| Compound | Space group | Method | Remark | Result |
|---|---|---|---|---|
| monoclinic CuPt3Pd4 | C2/m, No. 12 | ML-r2SCAN | - | K0 211 GPa |
| amorphous Si0.43Al0.33Na0.12B0.12Ox | - | ML-r2SCAN | a learned potential made the glass | static relative permittivity 5.26 |
| amorphous yttrium aluminum oxynitride (Y0.79Al0.21O1.11N0.26) | - | ML-r2SCAN+rVV10 | a learned potential made the glass | formation energy relative to the pure elements -3.27 eV atom⁻¹ |
| ruthenium monosilicide gate electrode on amorphous hafnium oxide | - | ML-r2SCAN | a learned potential made the glass | unrelaxed work of separation 1.49 J/m2 |